Surrogate-model predictions

Crystal	Symmetry	System	Theory	E$_{b}$ (isolated defects minus complex) for E$_{F}$ = E$_{v}$ + E$_{g}$/2 [eV]
4H-SiC	P63mc	O on C's site next to interstitial Cr	ML-estimated DFT-HSE06	0.48